Output of a DFT surrogate for materials that may not exist.

When magnesium indate (MgIn₂O₄) (Fd3̄m) (at 300 K) is calculated with ML-r²SCAN+U, the isotopically pure lattice thermal conductivity is 23.8 W/(m K). When lithium permanganate (LiMnO₄) (Cmcm) (at 300 K) is calculated with ML-r2SCAN, the isotopically pure lattice thermal conductivity is 2.13 W/(m K). When ScV2SbSO12 (I4mm) (at 300 K) is calculated with ML-r2SCAN, the isotopically pure lattice thermal conductivity is 2.47 W/(m K). We ran ML-r2SCAN on Rb2YGaSi4O12 (C2/c) and found that its mean lattice thermal conductivity with one isotope of each element at 300 K by the Boltzmann equation in r2SCAN is 2.30 W/(m K).